Machine-learning estimates, not calculations

ML-estimated r2SCAN+rVV10 predicts that tetragonal Co2B (101) grown on hexagonal LaGa2 (10-12) has a work of interfacial separation of 2.77 J/m². ML-estimated r2SCAN+rVV10 gives monoclinic Ni5Ge3 (100) grown on half-Heusler HoNiSb (110) (remark: this method failed a lab check: work of separation) a work of interfacial separation of 2.56 J/m². ML-estimated r2SCAN+rVV10 predicts that cubic LaZn (110) grown on orthorhombic YGe3 (010) has a work of interfacial separation of 2.48 J/m². ML-estimated r2SCAN+rVV10 gives TiAl (101) on top of Mo2N (100) (anti-anatase structure) (remark: this method has passed no lab check, and failed one on pairs that react) a work of separation (WoS) of 3.75 J/m². ML-estimated r2SCAN+rVV10 gives face-centered cubic Rh (100) grown on tetragonal Ta4N5 (100) a work of interfacial separation of 4.02 J/m². ML-estimated r2SCAN+rVV10 predicts that cubic ScSb (100) grown on rhombohedral MoB2 (10-11) has a work of interfacial separation of 2.58 J/m². ML-estimated r2SCAN+rVV10 gives B2 HoHg (110) grown on rhombohedral LiPb (11-20) a work of interfacial separation of 1.66 J/m². ML-estimated r2SCAN+rVV10 gives tetragonal PdHg (110) grown on tetragonal TiSb2 (110) a work of interfacial separation of 1.78 J/m². ML-estimated r2SCAN+rVV10 predicts that Pnma Co2Si(100) on Fm-3m Pb(100) has a work of interfacial separation of 2.71 J/m². ML-estimated r2SCAN+rVV10 predicts that P-62m Pd2Si(0001) on Imma Ca3GeO(110) (remark: this method failed a lab check: work of separation) has a work of interfacial separation of 2.2 J/m². ML-estimated r2SCAN+rVV10 gives Ir (111) on top of W5Si3 (101) (W5Si3 structure) (remark: this method has passed no lab check, and failed one on pairs that react) a work of separation (WoS) of 5.19 J/m². ML-estimated r2SCAN+rVV10 gives Fd-3m LaPt2(111) on P63/mmc Sr(0001) a work of interfacial separation of 1.6 J/m². ML-estimated r2SCAN+rVV10 predicts that hexagonal Pt2B (0001) grown on WC-type ZrTe (11-20) has a work of interfacial separation of 2.66 J/m². ML-estimated r2SCAN+rVV10 predicts that trirutile-type Bi2MgO6 (100) grown on trigonal Li2ZrF6 (10-10) has a work of interfacial separation of 0.58 J/m². ML-estimated r2SCAN+rVV10 predicts that P63/mmc Co(10-11) on Fm-3m LaBi(100) has a work of interfacial separation of 2.06 J/m². ML-estimated r2SCAN+rVV10 predicts that orthorhombic ZrSi (010) grown on orthorhombic BiInO3 (110) (remark: this method failed a lab check: work of separation) has a work of interfacial separation of 1.16 J/m².